## orthorhombic Cu₃WO₅ (copper tungsten oxide) (space group Pmma), (001) surface plane
ML-r²SCAN+U results
specific surface energy: 0.4 J m-2

## orthorhombic NiIrGe₂ (nickel iridium germanide) (space group Pmn2₁), (Ir_Ni + Ni_Ir) defect complex, charge: 0
ML-r2SCAN results
site-exchange energy for two neighboring atoms: 0.5 eV